Estimated by a model fitted to DFT

formula & functional & remark & work of separation [J/m²] \\
\hline
P-3m1 Li2CeN2(0001) on P42/nmc ZrO2(101) & ML-estimated r2SCAN+rVV10 & - & 1.29 \\
cementite-type Cr$_{3}$C(001)/tetragonal MoSi$_{2}$(001) junction & ML-estimated r2SCAN+rVV10 & - & 4.79 \\
hexagonal WN(0001)/rhombohedral AlF$_{3}$(11-20) junction & ML-estimated r2SCAN+rVV10 & this method failed a lab check: work of separation & 0.9 \\
Pmmn Cu3Sn(100) on R-3m Sb(0001) & ML-estimated r2SCAN+rVV10 & - & 0.93 \\
α-V$_{3}$S(110)/cubic Rb$_{2}$TeCl$_{6}$(100) junction & ML-estimated r2SCAN+rVV10 & this method failed a lab check: work of separation & 0.45 \\
rhombohedral BaNiF$_{6}$(11-20)/cubic Na$_{2}$Se(111) junction & ML-estimated r2SCAN+rVV10 & - & 0.87 \\
Ag(001) on an aluminium diboride-type YB$_{2}$(10−11) substrate & ML-estimated r2SCAN+rVV10 & this method has passed no lab check, and failed one on pairs that react & 2.03 \\
Fm-3m Rh2P(111) on R-3m Sr2NI(0001) & ML-estimated r2SCAN+rVV10 & this method failed a lab check: work of separation & 0.43 \\
hexagonal Ho(0001)/cubic CoSi$_{2}$(111) junction & ML-estimated r2SCAN+rVV10 & - & 4.13 \\
hexagonal AuSn(0001)/cubic TaC(100) junction & ML-estimated r2SCAN+rVV10 & - & 1.63 \\
hexagonal Hf$_{2}$S(0001)/cubic BaZrO$_{3}$(100) junction & ML-estimated r2SCAN+rVV10 & this method failed a lab check: work of separation & 2.15 \\
monoclinic TaSb$_{2}$(10-1)/α-Ti$_{3}$SiC$_{2}$(0001) junction & ML-estimated r2SCAN+rVV10 & - & 2.83 \\
orthorhombic PtSi(100)/tetragonal BaTe$_{2}$(100) junction & ML-estimated r2SCAN+rVV10 & this method failed a lab check: work of separation & 1.1 \\
Pnma Nd2S3(101) on R-3m RbNdSe2(10-11) & ML-estimated r2SCAN+rVV10 & - & 0.68 \\
Fm-3m BaSe(100) on F-43m BAs(100) & ML-estimated r2SCAN+rVV10 & - & 0.92 \\
B2 NdZn(110)/face-centered cubic Au(100) junction & ML-estimated r2SCAN+rVV10 & - & 2.95 \\
P63/mcm Zr5Al3C(10-10) on F-43m GaP(100) & ML-estimated r2SCAN+rVV10 & this method failed a lab check: work of separation & 2.54 \\
defect chalcopyrite ZnIn$_{2}$Se$_{4}$(100)/cubic RbMnF$_{3}$(100) junction & ML-estimated r2SCAN+rVV10 & - & 0.28 \\
cubic MnS(100)/cubic Cs$_{2}$SnCl$_{6}$(100) junction & ML-estimated r2SCAN+rVV10 & - & 0.23 \\
La(111) on Al2O3(0001) (corundum structure) & ML-estimated r2SCAN+rVV10 & this method failed a lab check: a work of adhesion's change between two substrates & 1.9 \\
face-centered cubic Pt(111)/pyrochlore Lu$_{2}$Sn$_{2}$O$_{7}$(110) junction & ML-estimated r2SCAN+rVV10 & this method failed a lab check: work of separation & 1.31 \\
cubic LaMg(110)/monoclinic Ni$_{3}$Sn$_{4}$(100) junction & ML-estimated r2SCAN+rVV10 & - & 2.8 \\
Cu(001) on Y-ended YB2(0001) (aluminium diboride structure) & ML-estimated r2SCAN+rVV10 & this method has passed no lab check, and failed one on pairs that react & 2.81 \\
α-Al(110)/orthorhombic BeSiN$_{2}$(010) junction & ML-estimated r2SCAN+rVV10 & this method failed a lab check: work of separation & 1.87 \\